Compound; Theory; Remark; Work of separation [J/m²]
Pt(111) coating on N-terminated TaN(0001) (tungsten carbide type); ML-r²SCAN+rVV10; this method failed a lab check; 2.61
Mo(110) coating on In₂O₃(011̄2) (corundum type); ML-r²SCAN+rVV10; this method failed a lab check; 2.88
Ni(111) coating on MnP-type NiGe(011); ML-r²SCAN+rVV10; this method failed a lab check; 3.01
Zn(0001) coating on rutile-type SnO₂(100); ML-r²SCAN+rVV10; this method failed a lab check; 0.72
Sb(0001) coating on scheelite-type LiYF₄(101); ML-r²SCAN+rVV10; this method failed a lab check; 0.19
Rh(001) coating on paratellurite-type TeO₂(101); ML-r²SCAN+rVV10; this method failed a lab check; 1.43
Rh(001) coating on caesium chloride-type RuSi(110); ML-r²SCAN+rVV10; this method failed a lab check; 4.90
Pd(111) coating on pseudobrookite-type Ta₃N₅(011); ML-r²SCAN+rVV10; this method failed a lab check; 1.93
Sb(0001) coating on rutile-type SnO₂(100); ML-r²SCAN+rVV10; this method failed a lab check; 0.40
Ag(001) on Pd2Si(11−21) (Fe2P structure); ML-r²SCAN+rVV10; this method failed a lab check; 2.30
Cr(110) on B-ended MgB2(0001) (aluminium diboride structure); ML-r²SCAN+rVV10; this method failed a lab check; 5.83
Au(111) coating on lithiophosphate-type Li₃PO₄(010); ML-r²SCAN+rVV10; this method failed a lab check; 0.54
Pd(111) coating on zircon-type HfSiO₄(100); ML-r²SCAN+rVV10; this method failed a lab check; 1.01
Ca(111) coating on rock salt-type ZrN(001); ML-r²SCAN+rVV10; this method failed a lab check; 1.34
Ti(0001) coating on TiO₂(101) (rutile type); ML-r²SCAN+rVV10; this method failed a lab check; 3.68
Pb(001) on MgGa2O4(001) (spinel structure); ML-r²SCAN+rVV10; this method failed a lab check; 0.42
Sb(0001) coating on C40-type TaSi₂(112̄1); ML-r²SCAN+rVV10; this method failed a lab check; 1.14
Ca(111) coating on rutile-type SnO₂(100); ML-r²SCAN+rVV10; this method failed a lab check; 3.57
AgMg(110) on Ti-ended Ti5Si3(0001) (Mn5Si3 structure); ML-r²SCAN+rVV10; this method failed a lab check; 2.19
Sb(0001) coating on paratellurite-type TeO₂(101); ML-r²SCAN+rVV10; this method failed a lab check; 0.26
Pb(111) coating on orthorhombic perovskite-type YAlO₃(100); ML-r²SCAN+rVV10; this method failed a lab check; 0.59
Ir(001) coating on N-terminated ε-Fe2N-type Ta₂N(112̄1); ML-r²SCAN+rVV10; this method failed a lab check; 3.97
Au(111) coating on antifluorite-type Na₂O(110); ML-r²SCAN+rVV10; this method failed a lab check; 1.03
Ga(010) coating on HfO₂(210) (polar orthorhombic hafnia type); ML-r²SCAN+rVV10; this method failed a lab check; 1.00